Values estimated by a neural network (not first-principles results):

- C17H17BrClNO3 in P-1: ML-HSE06 estimated smallest direct gap 4.03 eV
- cubic W17Fe12 in I-43m: ML-r²SCAN Fermi-level spin polarization magnitude 7.7 %
- rhombohedral BaAgP in R3: ML-r²SCAN m*_DOS,h 1.36 m_e
- triclinic AgGa6Al in P-1: ML-r²SCAN ρλ along the worst axis 13.2 ×10⁻¹⁶ Ω m²
- tetragonal La2HfIr9 in P4/mmm: ML-r²SCAN interband part of Im ε(ω) at a photon energy of 1 eV 49.3
- orthorhombic Sr3Sc11Zn28In21 in Cmmm: ML-r²SCAN interband part of Im ε(ω) at a photon energy of 5 eV 5.73
- orthorhombic BeZn2S3 in Imm2, zinc-on-beryllium antisite defect, growth conditions giving the lowest defect formation energy: ML-r2SCAN with HSE06 band edges (remark: further charges may be stable) E_form at the VBM (q = 0) 0.01 eV
- orthorhombic Nb2Ga2Mg in Pmm2: ML-r²SCAN interband part of Im ε(ω) at a photon energy of 0.5 eV 46
- tetragonal NbPd6Cu in P4/mmm: ML-r²SCAN interband part of Im ε(ω) at a photon energy of 2 eV 41.0
- CaNi2Ru4 in I4/mmm: ML-r²SCAN optical reflectivity R at 650 nm 68.3 %
- SrCr2O7 in C2/c: ML-r2SCAN shifted to the HSE06 gap α_direct at λ = 589 nm 0.0 per μm
- rhombohedral Zr3Cu2Mg7 in R-3m: ML-r²SCAN relative change in magnetic moment per unit volumetric strain, (dM/M)/(dV/V) 0.73